Estimated by a model fitted to DFT

{"compound": "θ-Al2O3", "system": "C_i interstitial next to a Cr_i interstitial", "method": "surrogate HSE06", "reaction energy gain for C_i(0) + Cr_i(+1) → C_i–Cr_i(+1) [eV]": 1.17}
{"compound": "rhombohedral LaAlO3", "space_group": "R-3c", "system": "first-neighbour pair formed by a vacant Al site and Ti substituting for La", "method": "ML-predicted HSE06", "binding energy (positive if they attract) (Fermi level at the conduction band's bottom) [eV]": -0.16}
{"compound": "monoclinic HfO2", "system": "extra Fe atom between lattice sites in the first coordination shell of N at a site normally held by O", "method": "estimated HSE06", "fixed-charge binding energy for N_O(+4) + Fe_i(+3) → N_O–Fe_i(+7) [eV]": -1.89}
{"compound": "litharge-type SnO", "system": "Ag on Sn's site next to Na on Sn's site", "method": "estimated HSE06", "association energy for Ag_Sn(0) + Na_Sn(-1) → Ag_Sn–Na_Sn(-1) [eV]": 0.12}
{"compound": "zinc-blende GaSb", "space_group": "F-43m", "system": "complex of Cl substituting for Sb and substitutional Si on the Ga sublattice", "method": "estimated HSE06", "binding energy for E_F pinned at the conduction band's bottom [eV]": 0.68}
{"compound": "zinc-blende GaAs", "space_group": "F-43m", "system": "Cu on Ga's site next to Hf on Ga's site", "method": "ML-predicted HSE06", "binding energy with the Fermi level at the valence band's top [eV]": 0.2}
{"compound": "diamond cubic Si", "space_group": "Fd-3m", "system": "complex of a Bi_Si substitution and a K atom at an interstitial site", "method": "ML-HSE06", "complex binding energy for total charge +2 [eV]": -0.32}
{"compound": "wurtzite AlN", "system": "Fe_i interstitial beside a Mg_Al substitution", "method": "ML-predicted HSE06", "fixed-charge binding energy (q = 0) [eV]": 0.89}